Neural-network predictions for materials that may not exist (not simulated directly)

| formula | space group | system | method | remark | result |
|---|---|---|---|---|---|
| orthorhombic Zr2CuGa3 | Fmmm, #69 | (111) surface | ML-DFT-r2SCAN | - | E_ads(F) from r2SCAN -1.93 eV |
| monoclinic Sn3Hg5Pb2Cl30 | C2, #5 | - | ML-DD-r2SCANH with spin-orbit coupling | - | estimated band gap 3.67 eV |
| Mg13Hg4Al12 | I-43m | (110) surface | ML-DFT-r2SCAN | - | surface energy per unit area 0.68 J/m2 |
| MgMnSc4S8 | C2/m | - | ML-DFT-r2SCAN | - | CBM effective mass 0.71 m0 |
| Sr3BaF8 | I4/mmm | - | ML-r2SCAN+rVV10 | - | shear modulus G 32.4 GPa |
| B0.7P0.25Si0.05O1.775 glass | - | - | ML-r2SCAN+rVV10 | a learned potential made the glass | energy of formation -2.46 eV atom⁻¹ |
| orthorhombic CaMgF5·2H2O | Imma, #74 | - | ML-r2SCAN+U and HSE06 | - | static εr 6.6 |
| orthorhombic La3FeS6 | Cmc21, #36 | - | ML-HSEsol | - | static εr 13.5 |